Output of a DFT surrogate for known or invented materials (not calculations)

ML-r²SCAN run on Sr3GaN3 (Pnma), (010) surface finished: ionization potential (IP) = 2.5 eV
ML-r²SCAN run on GaGe4C4N (C2), (001) surface finished: ionization potential (IP) = 5.1 eV
ML-r²SCAN run on Co3Ga2 (Cccm, no. 66) finished: E_f = -0.1 eV per atom
ML-r²SCAN run on amorphous Sn0.47Ge0.31W0.22O2.22 (remark: a learned potential made the glass) finished: ε(0) = 11
ML-HSE06 with spin-orbit coupling run on Li2Mg2SbAs (I-42d, no. 122) finished: predicted band-gap energy = 1.6 eV
ML-r²SCAN run on Nb5MoSb2 (P-4m2, no. 115) finished: ωp = 3.2 eV
ML-r²SCAN run on amorphous Sr65Si19Sc16 oxynitride with 8% N (remark: a learned potential made the glass) finished: predicted bandgap with tail states = 2.8 eV
ML-r²SCAN with HSE06's shift run on amorphous In0.36W0.29Zn0.24Ge0.11O1.87 (remark: a learned potential made the glass; this method failed a lab check) finished: predicted optical band gap (Tauc) = 3.8 eV
ML-r²SCAN run on HfZrAlV (P3, no. 143) finished: room-temperature resistivity = 138 μΩ cm
ML-r²SCAN+U run on Co4NiAg3Sn4F24 (Pmn21, no. 31) finished: predicted band-gap energy = 2.2 eV
ML-r²SCAN+rVV10 with HSE06 band edges run on InAs(110) on top of CdTe(100), fit 3 finished: valence-band offset (film minus the substrate) = 0.2 eV
ML-r²SCAN run on amorphous Te44Al43Ta13 oxynitride with 23% N (remark: a learned potential made the glass) finished: predicted bandgap with tail states = 2.3 eV
ML-r²SCAN and r²SCAN+rVV10 run on InGa3P4 (P-43m) finished: clamped-ion dielectric permittivity ε(∞) = 9
ML-r²SCAN+rVV10 with HSE06 band edges run on P63/mmc PdTe(10-10) on Pbcn BiVO4(010) (remark: this method failed a lab check) finished: electron Schottky barrier = 0.8 eV
ML-r²SCAN run on amorphous Ti39Al33Hf28 oxide (remark: a learned potential made the glass) finished: ε(0) = 18
ML-r²SCAN with hybrid band edges run on 4H-SiC with an a-Hf0.8Lu0.2O1.38N0.35 overlayer (remark: a learned potential made the glass; this method failed a lab check) finished: conduction-edge offset (barrier for electrons) = 0.3 eV
ML-r²SCAN+rVV10, from the Fermi surface run on BiAs (Fm-3m) finished: mean free-carrier plasma frequency ωpl = 1.8 eV
ML-r²SCAN+U run on Co3ZrO5 (P-1, no. 2) finished: predicted band-gap energy = 2.4 eV
ML-DD-RSH-CAM run on Sr8Cd3HgS12 (Pnma, no. 62), vacancy on the S sublattice (remark: further charges may be stable) finished: (-/0) charge transition level above the VBM = 3.1 eV
ML-r²SCAN+rVV10 run on amorphous aluminum gallium hafnium oxynitride (Ga/(Al+Ga+Hf) = 0.35, Hf/(Al+Ga+Hf) = 0.26, N/(N+O) = 0.5) (remark: a learned potential made the glass) finished: formation energy E_f = -2.0 eV per atom
ML-r²SCAN run on Fe2SnP (Pmmn), (100) surface finished: specific surface energy = 1.2 J m⁻²
ML-HSE06 run on half-Heusler LiInSi finished: clamped-ion dielectric permittivity ε(∞) = 15
ML-r²SCAN run on LiAcNH (P4/nmm, no. 129) finished: static relative permittivity = 32
ML-r²SCAN with HSE06's shift run on amorphous Zr0.63Nb0.37O2.19 (remark: a learned potential made the glass; this method failed a lab check) finished: predicted optical band gap (Tauc) = 4.4 eV
ML-RPBE run on Ti2MoC2 (110) surface (C2/c, no. 15) finished: E_ads(H) from RPBE = -0.9 eV
ML-HSE06 run on Ca2MnPTe5 (Cmc21, no. 36) finished: predicted band-gap energy = 0.0 eV
ML-r²SCAN+rVV10 run on amorphous B0.53Sc0.44Si0.03O1.52 (remark: a learned potential made the glass) finished: material density = 2.9 g/cm3
ML-r²SCAN run on Sc3Si5 on AlSb(001) finished: interfacial energy = 0.6 J m⁻²
ML-r²SCAN+rVV10 with HSE06 band edges run on film of Mo(110) on K2NiF4-structured Sr2TiO4(001) finished: electron Schottky barrier = -0.1 eV
ML-r²SCAN run on Rh2NiAl (Fm-3m, no. 225) finished: ωp = 4.5 eV
ML-r²SCAN run on Zr2WNi3 (R-3m, no. 166) finished: E_f = -0.3 eV per atom
ML-r²SCAN+rVV10 run on amorphous In47K33Nb11Au9 oxide (remark: a learned potential made the glass) finished: material density = 5.5 g/cm3